# A fitted model's guesses (not simulated directly)

AgMgRhBr6 (space group P-31c, no. 163) by ML-r2SCAN → cohesive energy 2.9 eV/atom
NiGe2O5 (space group P1) by ML-r²SCAN+U → pressure coefficient of the band gap dE_g/dP 7 meV/GPa